Se0.53Ta0.29Ga0.18 glass / ML-r²SCAN (remark: a learned potential made the glass) / ε(0): 16.7
amorphous La62Nb33Y5 oxide / ML-r²SCAN (remark: a learned potential made the glass) / ε(0): 23.6
tin tantalum oxynitride glass (Sn0.85Ta0.15O1.561N0.343) / ML-r²SCAN (remark: a learned potential made the glass) / ε(0): 19.7
silicon aluminum oxynitride glass (Si0.87Al0.13O1.222N0.475) / ML-r²SCAN (remark: a learned potential made the glass) / ε(0): 5.48
Nb0.83Ti0.17Ox glass / ML-r²SCAN (remark: a learned potential made the glass) / ε(0): 25.6
silicon yttrium magnesium oxynitride glass (Si0.63Y0.29Mg0.08O1.497N0.185) / ML-r²SCAN (remark: a learned potential made the glass) / ε(0): 9.0
Ga0.53In0.35Pb0.08Si0.04Ox glass / ML-r²SCAN (remark: a learned potential made the glass) / ε(0): 13.7
amorphous Pb78Si12Al10 oxide / ML-r²SCAN (remark: a learned potential made the glass) / ε(0): 17.4
Zr0.64Ba0.36Ox glass / ML-r²SCAN (remark: a learned potential made the glass) / ε(0): 18.6
zinc gallium indium oxide glass (Ga/(Zn+Ga+In) = 0.37, In/(Zn+Ga+In) = 0.09) / ML-r²SCAN (remark: a learned potential made the glass) / ε(0): 12.5
B0.51Si0.39P0.1Ox glass / ML-r²SCAN (remark: a learned potential made the glass) / ε(0): 3.72
Si0.58Ca0.31Zn0.11Ox glass / ML-r²SCAN (remark: a learned potential made the glass) / ε(0): 7.6